Machine-learning estimates, not calculations

We ran ML-predicted HSE on P on N's site next to interstitial Li in BN (F-43m) and found that its binding energy (positive if they attract) (between neutral defects) is 0.48 eV.
We ran ML-HSE on P on Hf's site next to S on O's site in monoclinic HfO2 (P21/c) and found that its binding energy (positive if they attract) (P_Hf(+1) + S_O(+6) → P_Hf–S_O(+7)) is 0.76 eV.
We ran ML-predicted HSE on a complex of Te incorporated on the C sublattice and a Si vacancy in 4H-SiC and found that its binding energy (positive if they attract) (Te_C(0) + v_Si(-2) → Te_C–v_Si(-2)) is 5.78 eV.
When a complex of Sr incorporated on the Si sublattice and a Si vacancy in alpha-quartz SiO2 (P3_221) is calculated with surrogate HSE, the binding energy (positive if they attract) (Sr_Si(-1) + v_Si(0) → Sr_Si–v_Si(-1)) is 4 eV.
When a complex of In incorporated on the Ga sublattice and the N interstitial in β-Ga2O3 (C2/m) is calculated with ML-predicted HSE, the binding energy (positive if they attract) (In_Ga(0) + N_i(0) → In_Ga–N_i(0)) is -0.07 eV.
We ran ML-predicted HSE on a complex of substitutional O and substitutional Pt in diamond (C) and found that its binding energy (positive if they attract) (Fermi level at the valence band's top) is 2.28 eV.
When a complex of an Al interstitial and the Na interstitial in θ-Al2O3 is calculated with ML-predicted HSE, the binding energy (positive if they attract) (between neutral defects) is 2.01 eV.
When a complex of Y incorporated on the Hf sublattice and the F interstitial in zircon-type HfSiO4 is calculated with ML-predicted HSE, the binding energy (positive if they attract) (Fermi level at the valence band's top) is 0.57 eV.
We ran estimated HSE on a complex of Cl incorporated on the As sublattice and a Ga vacancy in zinc blende GaAs and found that its binding energy (positive if they attract) (Fermi level at the conduction band's bottom) is 2.02 eV.
We ran ML-estimated HSE on a complex of the H interstitial and the Li interstitial in diamond-cubic Ge and found that its binding energy (positive if they attract) (between neutral defects) is 1.44 eV.
When Re on La's site next to W on La's site in hexagonal La2O3 (P-3m1) is calculated with surrogate HSE, the binding energy (positive if they attract) (Re_La(+2) + W_La(+3) → Re_La–W_La(+5)) is 0 eV.